Estimated by a model fitted to DFT

When As occupying one N site and S occupying one N site side by side in wurtzite AlN is calculated with ML-HSE06 (remark: shallow levels aren't counted), the transition level above valence band (+2/+1) is 0.98 eV.
We ran ML-HSE06 on Al occupying one Ge site with a single Ag atom replacing Ge as its nearest neighbour in diamond-cubic Ge (remark: shallow levels aren't counted) and found that its thermodynamic -1/-2 level above the valence band is 0.46 eV.
When a single Ba atom replacing In in the first coordination shell of As substituting for In in ZB InP is calculated with estimated HSE06 (remark: shallow levels aren't counted), the (+1/0) level measured from the valence band maximum is 0.9 eV.
When one Co atom in an interstitial position and Y substituting for Mg side by side in MgO (Fm-3m) is calculated with estimated HSE06 (remark: shallow levels aren't counted), the +1/0 thermodynamic level (from VBM) is 5.41 eV.
When the nearest-neighbour configuration of one Ga atom in place of a host Ca atom and the H_i defect in fluorite CaF2 is calculated with surrogate HSE06 (remark: shallow levels aren't counted), the (0/-2) level measured from the valence band maximum is 8.24 eV.
We ran ML-HSE06 on a vacancy on the Se sublattice immediately neighbouring a single Cu interstitial in zinc-blende ZnSe (F-43m) (remark: shallow levels aren't counted) and found that its +1/-1 level relative to the VBM is 2.06 eV.
We ran ML-predicted HSE06 on Ge on Ga's site next to Ni on Ga's site in beta-Ga2O3 (remark: shallow levels aren't counted) and found that its location of ε(+1/0) above the valence band edge is 1.12 eV.
When interstitial Li immediately neighbouring one Co atom in an interstitial position in diamond is calculated with ML-HSE06 (remark: shallow levels aren't counted), the transition level above valence band (+1/0) is 3.13 eV.
We ran ML-predicted HSE06 on a P_Si substitution beside Mg replacing a C atom in 3C-SiC (remark: shallow levels aren't counted) and found that its transition level for 0/-1 relative to the VBM is 1.31 eV.
When In on Hf's site next to Nb on Hf's site in monoclinic HfO2 is calculated with surrogate HSE06 (remark: shallow levels aren't counted), the transition level above valence band (0/-1) is 4.02 eV.
We ran estimated HSE06 on an extra Cu atom between lattice sites adjacent to an extra O atom between lattice sites in monoclinic ZrO2 (remark: shallow levels aren't counted) and found that its ε(+2/0) − E_V is 1.95 eV.
When the Cu-on-Sc substitution and the Mg_Sc substitutional defect side by side in cubic Sc2O3 (Ia-3) is calculated with ML-predicted HSE06 (remark: shallow levels aren't counted), the -1/-2 level relative to the VBM is 1.93 eV.
When C at a site normally held by B as a nearest neighbour of W on the B sublattice in bulk hexagonal BN is calculated with ML-predicted HSE06 (remark: shallow levels aren't counted), the transition level above valence band (+1/0) is 3.45 eV.
When the 1NN complex of Fe occupying one Ti site with the N-on-O substitution in rutile TiO2 (P42/mnm) is calculated with ML-estimated HSE06 (remark: shallow levels aren't counted), the transition level above valence band (+3/-2) is 1.69 eV.
When Fe on the Hf sublattice with As occupying one O site as its nearest neighbour in hafnon, HfSiO4 is calculated with ML-predicted HSE06 (remark: shallow levels aren't counted), the ε(-2/-3) referenced to the valence band edge is 5 eV.
We ran ML-estimated HSE06 on the Cl_Si-S_Si complex in Si-I (remark: shallow levels aren't counted) and found that its ε(+2/+1) above the valence band maximum is 0.56 eV.
When Mg on Mo's site next to N on S's site in bulk 2H-MoS2 is calculated with ML-HSE06 (remark: shallow levels aren't counted), the thermodynamic 0/-1 level above the valence band is 0.17 eV.
When the first-neighbour pair formed by As at a site normally held by N and a single Si vacancy in sinoite (Si2N2O) is calculated with ML-HSE06 (remark: shallow levels aren't counted), the ε(-2/-3) − E_V is 5.27 eV.
We ran ML-estimated HSE06 on substitutional Li on the Si site immediately neighbouring substitutional Zr on the Si site in beta-Si3N4 (remark: shallow levels aren't counted) and found that its transition level above valence band (-1/-2) is 2.18 eV.
We ran ML-predicted HSE06 on a complex of Al at an In site and Sc on the In site in bixbyite In2O3 (remark: shallow levels aren't counted) and found that its +1/0 charge-state transition energy above the VBM is 0.58 eV.
When Ba occupying one Si site and substitutional Te on the O site side by side in α-quartz SiO2 is calculated with ML-HSE06 (remark: shallow levels aren't counted), the thermodynamic +1/0 level above the valence band is 2.79 eV.
We ran ML-estimated HSE06 on a V_Ga vacancy next to an extra, interstitial beryllium atom in wurtzite GaN (P63mc) (remark: shallow levels aren't counted) and found that its position of the +1/0 level above the VBM is 0.61 eV.
When a Cl atom at an interstitial site beside Zn substituting for Sn in rutile SnO2 is calculated with ML-HSE06 (remark: shallow levels aren't counted), the transition level above valence band (+1/0) is 0.66 eV.
We ran surrogate HSE06 on Mo on Si's site next to Zn on Si's site in ZrSiO4 (I41/amd) (remark: shallow levels aren't counted) and found that its +2/+1 ionization level above the VBM is 0.73 eV.
We ran estimated HSE06 on the B_La-F_i complex in hexagonal La2O3 (P-3m1) (remark: shallow levels aren't counted) and found that its +1/0 ionization level above the VBM is 1.08 eV.
We ran surrogate HSE06 on C on As's site next to interstitial F in zinc-blende AlAs (remark: shallow levels aren't counted) and found that its transition level above valence band (0/-2) is 1.22 eV.
We ran estimated HSE06 on a vacancy of Zn next to interstitial Li in wurtzite ZnO (remark: shallow levels aren't counted) and found that its transition level above valence band (+1/0) is 0.08 eV.
When a nearest-neighbor pair of a C_i interstitial and an aluminum vacancy in α-Al2O3 (R-3c) is calculated with ML-estimated HSE06 (remark: shallow levels aren't counted), the transition level above valence band (+1/-1) is 2.8 eV.
When substitutional In on the Ce site adjacent to substitutional Nb on the Ce site in ceria (CeO2) is calculated with ML-predicted HSE06 (remark: shallow levels aren't counted), the transition level above valence band (+2/+1) is 0.57 eV.
We ran ML-HSE06 on the nearest-neighbour configuration of substitutional P on the O site and a vacant O site in wurtzite BeO (P63mc) (remark: shallow levels aren't counted) and found that its ε(+1/-1) referenced to the valence band edge is 5.04 eV.
When interstitial Fe directly beside an extra Mn atom between lattice sites in cuprite Cu2O is calculated with estimated HSE06 (remark: shallow levels aren't counted), the thermodynamic +3/+2 level above the valence band is 0.33 eV.
We ran ML-estimated HSE06 on the As_O-H_i pair in cubic Y2O3 (remark: shallow levels aren't counted) and found that its thermodynamic +6/+4 level above the valence band is 0.7 eV.